Estimates, from a fitted model

compound | ML-estimated volume per atom [Å³]
Fe4Pt12Th: 15.40
KUAgS3: 24.7
Hf2ThF12: 14.01
La3ThCu: 32.1
RbU2O4F5: 17.02
URhIn: 21.0
KUGaP2O10 [P-1, No. 2]: 14.62
UNi2Ge [R-3m]: 15.41
USbHO5 [Cmce, No. 64]: 14.61
CsGeHO5U: 16.10
UTlCuS3: 23.2
Th2BiAs2: 27.7
Th17Eu2: 33.5
KZn2Pa2Ba4N2O24: 15.24
Na2UO4Cl4: 21.1
K3UH5O2: 15.60
PuTeBrO5: 17.81
K2U3S2O14: 16.24
Ca2ThS3Br2: 26.7
K12Pu3In10Sb12: 34.2
PuGe2Os2: 17.63
Na3NpMo2O10: 14.84
ThAg: 25.2
YbGd4Pu5Pt: 28.5